Machine-learning estimates, not calculations

crystal & symmetry & system & functional & result \\
\hline
YF3 & Pnma & interstitial Cr diffusion, orthorhombic, charge 0 & ML-predicted r2SCAN & diffusion barrier 0.84 eV \\
anatase TiO2 & - & Fe atom at an interstitial site, q = +2 & ML-estimated r2SCAN & migration barrier 0.83 eV \\
AlN & P63mc & Sb migration by the interstitial mechanism, wurtzite, charge 0 & ML-predicted HSE06 & migration barrier 1.38 eV \\
LaAlO3 & R-3c & -1 state of the interstitial N atom, rhombohedral & estimated r2SCAN & long-range migration barrier 1.34 eV \\
Ga2O3 & - & Au(i) with charge -1, β-phase & ML-r2SCAN & migration enthalpy 0.85 eV \\
SiC & - & As_C with a neighbouring V_C in charge state +3, 3C & ML-predicted r2SCAN & diffusion barrier 6.49 eV \\
rutile SnO2 & - & Pt in interstitial configuration with charge +4 & ML-HSE06 & rate-limiting migration barrier 1.83 eV \\
LiTaO3 & - & Ar_i [0], rhombohedral & ML-estimated r2SCAN & diffusion barrier 0.94 eV \\
hafnon, HfSiO4 & - & C_i [+2] & ML-estimated HSE06 & kinetic barrier to long-range diffusion 1.72 eV \\
BAs & - & Hf_int in charge state +2, zinc-blende & ML-estimated r2SCAN & kinetic barrier to long-range diffusion 2.39 eV \\
CdTe & F-43m & Sn_Cd with a neighbouring V_Cd carrying total charge 0, zinc-blende & ML-r2SCAN & activation energy for migration 1.45 eV \\
GaP & - & +1 state of interstitial W, zinc-blende & ML-estimated r2SCAN & migration barrier 1.12 eV \\
TaN & - & Ge_N bound to a nearest-neighbour N vacancy, WC-type & ML-predicted r2SCAN & migration barrier 5.27 eV \\
TiSi2 & Fddd & migration of interstitial O, C54 & estimated r2SCAN & diffusion barrier 1.15 eV \\
Cu2O & Pn-3m & W_i [+3], cuprite & ML-estimated r2SCAN & activation energy for migration 1.03 eV \\
Al2O3 & R-3c & Ni hopping via vacancies, corundum, on Al's site, paired with a vacancy of Al, charge -3 & ML-HSE06 & energy barrier for diffusion (excluding formation) 2.29 eV \\
La2O3 & P-3m1 & C_i carrying total charge 0, hexagonal & ML-estimated HSE06 & migration energy 1.72 eV \\
BeO & P63mc & interstitially diffusing Ga with charge +1, wurtzite & ML-r2SCAN & energy barrier for diffusion (excluding formation) 0.87 eV \\
quartz-type GeO2 & - & interstitially diffusing C [-2] & ML-HSE06 & migration enthalpy 1.93 eV \\
litharge-type SnO & - & diffusing Br interstitials, q = +1 & ML-predicted HSE06 & migration barrier 0.9 eV \\
polar orthorhombic HfO2 & - & Hf-site B with an adjacent Hf vacancy with charge -5 & ML-predicted r2SCAN & migration barrier 2 eV \\
GaAs & F-43m & F_As-V_As pair, q = +3, zinc-blende & ML-predicted r2SCAN & activation energy for migration 2.31 eV \\
garnet Y3Al5O12 & - & Mo_i^+3 & estimated r2SCAN & migration energy 1.36 eV \\
CaF2 & - & +1 state of Ta_Ca with a neighbouring V_Ca, fluorite-type & ML-predicted HSE06 & kinetic barrier to long-range diffusion 3.03 eV \\
zinc-blende AlAs & - & mobile interstitial Co, q = +2 & estimated r2SCAN & hopping barrier for long-range diffusion 0.7 eV \\
BN & F-43m & Cr on interstitial sites in the +1 charge state, zinc-blende & ML-r2SCAN & migration energy 1.99 eV \\
SiO2 & - & Cu interstitial [0], α-quartz & ML-r2SCAN & diffusion barrier 0.14 eV \\
zinc-blende InP & - & interstitial W atom [+1] & surrogate r2SCAN & hopping barrier for long-range diffusion 1.16 eV \\
ZnTe & F-43m & Sr on the Zn site paired with a Zn vacancy [-2], zinc-blende & ML-estimated r2SCAN & activation energy for migration 1.61 eV \\
NiSi2 & Fm-3m & Si-site Co with an adjacent Si vacancy, fluorite-type & ML-estimated r2SCAN & migration barrier 1.8 eV \\
WSe2 & P63/mmc & As migration by the interstitial mechanism, bulk 2H, charge +1 & ML-estimated r2SCAN & rate-limiting migration barrier 0.99 eV \\
ZrO2 & P42/nmc & interstitially diffusing Ru in the +1 charge state, tetragonal & ML-predicted r2SCAN & activation energy for migration 2.39 eV \\